Crystal; Method; Electron barrier [eV]
Sr(001) on LiYF4(112) (scheelite structure); ML-r2SCAN+rVV10 with HSE06 band edges; 2.0
Ru(0001) on LaScO3(010) (orthorhombic perovskite structure); ML-r2SCAN+rVV10 with HSE06 band edges; 3.0
Cu(111) on PbO(001) (litharge structure); ML-r2SCAN+rVV10 with HSE06 band edges; 0.7
rock salt-structured MgO(110) covered by Pd(001); ML-r2SCAN+rVV10 with HSE06 band edges; 3.6